- magnesium gallium nickel oxide (Mg₁₆Ga₂Ni₁₃O₃₄) [Cmce]: ML-HSE06 hybrid DFT predicted VBM–CBM gap 1.22 eV
- Rb₂SiAs₂ [Ibam]: ML-HSE06 hybrid DFT predicted VBM–CBM gap 1.72 eV
- Hg₂MoO₆Se [Pm]: ML-HSE06 hybrid DFT predicted VBM–CBM gap 3.19 eV
- PtRhZrS4 [Fmm2]: ML-HSE06 hybrid DFT predicted VBM–CBM gap 0.00 eV